Rough figures, taken from calculations and perturbed at random

Task: estimate the approximate DFT-HSE06 result for the Ba_Hf–Nb_Hf center in monoclinic HfO2.
Answer: association energy for (Ba_Hf–Nb_Hf)^- from Ba_Hf^2- + Nb_Hf^+ (energy cost of separating the pair) 0.67 eV

Q: What does approximate DFT-HSE06 give for As on N's site next to In on Ga's site in wurtzite GaN [P63mc]?
A: The association energy for (As_N–In_Ga)^0 from As_N^0 + In_Ga^0 (energy cost of separating the pair) is -0.05 eV.

Task: estimate the approximate DFT-HSE06 result for the Sr_Hf–Sr_Hf center in HfZrO4 [Pc, No. 7] (ordered alloy structure) (remark: the host may rearrange around Sr_Hf–Sr_Hf(+1); a lower state of Sr_Hf–Sr_Hf(+1) may be missing; the host may rearrange around Sr_Hf(+1)).
Answer: association energy for (Sr_Hf–Sr_Hf)^+ from Sr_Hf^0 + Sr_Hf^+ (energy cost of separating the pair) 0.9 eV

Q: What does approximate DFT-HSE06 give for the Mg_Zr–Sr_Zr center in baddeleyite (ZrO2) (remark: the host may rearrange around Mg_Zr–Sr_Zr(0); the host may rearrange around Sr_Zr(0))?
A: The association energy for (Mg_Zr–Sr_Zr)^0 from Mg_Zr^0 + Sr_Zr^0 (energy cost of separating the pair) is 0.79 eV.